Rough figures, taken from calculations and perturbed at random

At the approximate DFT-HSE06 level, a pair made of Al substituting for Zr and Ta substituting for Zr (Al(Zr)–Ta(Zr)) in monoclinic ZrO2 in No. 14 (remark: the host may rearrange around Al_Zr–Ta_Zr(+2); the host may rearrange around Al_Zr(+1)) shows a binding energy (positive = bound) for Al(Zr)^• + Ta(Zr)^• -> (Al(Zr)-Ta(Zr))^•• of -0.13 eV.
According to approximate DFT-HSE06, a pair made of a C-on-Si antisite and Cl substituting for C (C(Si)–Cl(C)) in 4H-SiC (remark: C_Si–Cl_C can rearrange into a lower defect) has a binding energy (positive = bound) for C(Si)^× + Cl(C)^• -> (C(Si)-Cl(C))^• of 2.84 eV.
According to approximate DFT-HSE06, Si on As's site next to a vacancy of As in cubic BAs in F-43m (remark: Si_As–v_As(0) can rearrange into a lower defect; v_As(0) can rearrange into a lower defect) has a binding energy (positive = bound) for neutral defects of 1.57 eV.
According to approximate DFT-HSE06, a pair made of O substituting for N and a B vacancy (O(N)–V(B)) in zinc-blende BN has a binding energy (positive = bound) for O(N)^• + V(B)^× -> (O(N)-V(B))^• of 0.91 eV.